# Properties predicted by machine learning for materials that may not exist (not first-principles results)

When ZrPd2 in P63/mmc, #194 is calculated with ML-revTPSS, the net moment is 0.000 μB per atom.